{"formula": "AlGaN₂(0001) with a Ti₅Si₃ overlayer", "xc": "ML-DFT-r2SCAN", "interfacial energy σ [J m⁻²]": 0.30}
{"formula": "AlN(0001̄) with a PtZn overlayer", "xc": "ML-DFT-r2SCAN", "interfacial energy σ [J m⁻²]": 1.92}
{"formula": "ZnTe(001) with a TiH₂ overlayer", "xc": "ML-DFT-r2SCAN", "interfacial energy σ [J m⁻²]": 0.98}
{"formula": "HfMo2 on InAs(001)", "xc": "ML-DFT-r2SCAN", "interfacial energy σ [J m⁻²]": 0.34}
{"formula": "CaAl2 on O-terminated diamond(111)", "xc": "ML-DFT-r2SCAN", "interfacial energy σ [J m⁻²]": -5.99}
{"formula": "ScRu on InGaP2(110)", "xc": "ML-DFT-r2SCAN", "interfacial energy σ [J m⁻²]": -0.88}
{"formula": "β-Ga₂O₃(100) with a ScRh overlayer", "xc": "ML-DFT-r2SCAN", "interfacial energy σ [J m⁻²]": -2.76}
{"formula": "ZnTe(110) with a RhSi overlayer", "xc": "ML-DFT-r2SCAN", "interfacial energy σ [J m⁻²]": 1.37}
{"formula": "AlGaN₂(0001̄) with a TiNi overlayer", "xc": "ML-DFT-r2SCAN", "interfacial energy σ [J m⁻²]": -0.76}
{"formula": "CrSi on GaAs(110)", "xc": "ML-DFT-r2SCAN", "interfacial energy σ [J m⁻²]": 1.80}
{"formula": "InAlP₂(001) with a Ho overlayer", "xc": "ML-DFT-r2SCAN", "interfacial energy σ [J m⁻²]": -3.07}
{"formula": "GaN(101̄0) with a Hf overlayer", "xc": "ML-DFT-r2SCAN", "interfacial energy σ [J m⁻²]": -2.57}
{"formula": "ZnO(0001) with a Ti₃Ga overlayer", "xc": "ML-DFT-r2SCAN", "interfacial energy σ [J m⁻²]": -5.02}
{"formula": "Rh2Ge on Ge(111)", "xc": "ML-DFT-r2SCAN", "interfacial energy σ [J m⁻²]": 0.39}
{"formula": "CdZnTe₂(001) with a Mo₂N overlayer", "xc": "ML-DFT-r2SCAN", "interfacial energy σ [J m⁻²]": 1.05}
{"formula": "La2Ni3 on InAs(001)", "xc": "ML-DFT-r2SCAN", "interfacial energy σ [J m⁻²]": -1.81}